cubic SrF2(110) on top of orthorhombic perovskite NdGaO3(001), coincidence cell 2 by ML-r2SCAN+rVV10 with HSE06 band edges (remark: 4f levels left out) → band offset VBM(SrF2) − VBM(NdGaO3) -2.98 eV
orthorhombic LaOS(110) on top of orthorhombic SrV2O6(001), coincidence cell 2 by ML-r2SCAN+rVV10 with HSE06 band edges → band offset VBM(LaOS) − VBM(SrV2O6) 3.37 eV
rhombohedral double perovskite Ba2BiSbO6(11-20) on top of tetragonal CuGaS2(110) by ML-r2SCAN+rVV10 with HSE06 band edges → band offset VBM(Ba2BiSbO6) − VBM(CuGaS2) -0.93 eV
tetragonal AlInAs2(112) [zincblende (110)] on top of rhombohedral NdAlO3(11-20) by ML-r2SCAN+rVV10 with HSE06 band edges (remark: 4f levels left out) → band offset VBM(AlInAs2) − VBM(NdAlO3) 3.67 eV
spinel ZnCr2O4(100) on top of PbFCl-type NdSF(001) by ML-r2SCAN+rVV10 with HSE06 band edges (remark: 4f levels left out) → band offset VBM(ZnCr2O4) − VBM(NdSF) -0.40 eV
ferroelectric orthorhombic HfO2(100) on top of tetragonal Ba3SiO5(112), coincidence cell 2 by ML-r2SCAN+rVV10 with HSE06 band edges → band offset VBM(HfO2) − VBM(Ba3SiO5) -3.23 eV
trigonal SiO2(01-11) on top of orthorhombic As2O5(100) by ML-r2SCAN+rVV10 with HSE06 band edges → band offset VBM(SiO2) − VBM(As2O5) -0.05 eV
layered hexagonal MgMoN2(10-12) on top of cubic Mg2Ge(110) by ML-r2SCAN+rVV10 with HSE06 band edges → band offset VBM(MgMoN2) − VBM(Mg2Ge) 0.20 eV
anti-K2NiF4-type Ca4P2O(001) on top of tetragonal FeF2(001) by ML-r2SCAN+rVV10 with HSE06 band edges → band offset VBM(Ca4P2O) − VBM(FeF2) 1.20 eV
cubic Rb2O(110) on top of KTmO2(10-14) (R-3m) by ML-r2SCAN+rVV10 with HSE06 band edges (remark: 4f levels left out) → band offset VBM(Rb2O) − VBM(KTmO2) 1.20 eV
rhombohedral CaSnF6(01-12) on top of trigonal SrMg2Bi2(0001) by ML-r2SCAN+rVV10 with HSE06 band edges → band offset VBM(CaSnF6) − VBM(SrMg2Bi2) -7.25 eV
cubic La2Hf2O7(110) on top of cubic Y2O3(110) by ML-r2SCAN+rVV10 with HSE06 band edges → band offset VBM(La2Hf2O7) − VBM(Y2O3) -0.15 eV